Rough figures, taken from calculations and perturbed at random

approximate HSE06 predicts that substitutional calcium on the aluminum sublattice next to germanium on the aluminum site in wurtzite AlN (P63mc) has a binding energy for E_F pinned at the conduction band's bottom of -0.34 eV. approximate HSE06 predicts that the Ca_Hf-H_i pair in monoclinic HfO2 (P21/c) has a charge transition level (-1/-3) below the conduction band minimum of 1.21 eV. approximate HSE06 gives the C_N-P_Si complex in beta-Si3N4 (P63/m) a binding energy of the -2 complex of -0.43 eV. approximate r2SCAN gives Co-site Al with an adjacent Co vacancy in CoSi2 (fluorite-type) a migration energy (in all three dimensions) of 3.28 eV. approximate HSE06 gives a complex of substitutional Sb on the Si sublattice and the Si vacancy in diamond cubic Si (Fd-3m) a binding energy in the neutral charge state of 2.4 eV. approximate HSE06 gives F on the O site next to an In atom occupying a Sn site in rutile SnO2 a thermodynamic charge transition level (+1/0) from the valence band of 0.61 eV. approximate r2SCAN gives migration of interstitial Pd in SiO2 (P3221) (α-quartz, charge +1, unpaired electrons: 1) a migration barrier (along [0 0 1]) of 0.74 eV. approximate HSE06 gives a complex of substitutional F on the O sublattice and a Zr_Ga substitution in β-Ga2O3 (C2/m) a binding energy (positive if they attract) (F_O(+1) + Zr_Ga(+1) → F_O–Zr_Ga(+2)) of -0.49 eV. approximate r2SCAN gives Br_int in the +1 charge state in Al2O3 (R-3c) (corundum) a rate-limiting migration barrier (in all three dimensions) of 0.24 eV. approximate HSE06 gives a complex of B at a Si site and C in place of one Si atom in β-SiC a charge-neutral pair binding energy of -0.03 eV. approximate HSE06 gives a Cd atom occupying a Ga site paired with O replacing a P atom in zinc-blende GaP a binding energy, neutral complex from neutral partners of 2.17 eV.